The numbers that follow are not calculations or measurements: all are machine-learned estimates of what the specified method would give. Some random noise has been added.

The ML-HSE06 association energy (energy released on pairing, with all species neutral) for Mg substituting for Ga as a nearest neighbour of the W_i defect in InGaAs2 is 1.5 eV.
Checked the ML-HSE06 pair dissociation energy (energy needed to split the neutral pair into isolated neutral defects) for the Te monovacancy and substitutional Pt on the Cd site side by side in zinc-blende CdTe and got 1.0 eV.
For a single Nb atom replacing Al and a single F interstitial side by side in θ-Al2O3, ML-HSE06 gives the complex binding energy (sum of the two neutral formation energies minus that of the neutral pair) as 6.0 eV.
The ML-HSE06 value of the pair binding energy (neutral charge states, negative if unbound) for the 1NN complex of Na substituting for Ti with the As_O substitutional defect in TiO2 (I41/amd) is 3.3 eV.
The ML-HSE06 value of the neutral-pair binding energy for La occupying one Mo site in the first coordination shell of a single S vacancy in bulk 2H-MoS2 is 2.21 eV.
For the defect-pair binding energy (all species neutral, positive for attraction) for substitutional Se on the O site and Co on the Al sublattice side by side in α-Al2O3, the ML-HSE06 value is about 1.5 eV.
ML-HSE06 defect binding energy (pair and separate parts all uncharged, positive means bound) for a single W atom replacing Sn paired with an extra S atom between lattice sites at nearest-neighbour distance in SnO: 2.62 eV.
The ML-HSE06 neutral binding energy (referenced to the two isolated neutral defects, positive if pairing is favoured) for Y at a site normally held by Ga next to an interstitial W atom in zinc-blende GaSb is 1.0 eV.
The value we adopt for the ML-HSE06 association energy (energy released on pairing, with all species neutral) of a pair of adjacent defects in Si3N4 comprising the Mn interstitial and a single Se atom replacing N is 0.4 eV.
Method: ML-HSE06; property: association energy (energy released on pairing, with all species neutral); structure: a defect pair in monolayer MoS2 with the Ti-on-Mo substitution next to a vacant S site; value: 1.50 eV.
Property: neutral-pair binding energy; system: a pair of adjacent defects in monolayer WSe2 comprising the Ti adatom and a single Ga atom replacing W; ML-HSE06 value: 3.69 eV.
Note on a single Au interstitial directly beside substitutional Sr on the Zn site in wurtzite ZnO: neutral binding energy (referenced to the two isolated neutral defects, positive if pairing is favoured) with ML-HSE06 is about 0.4 eV.
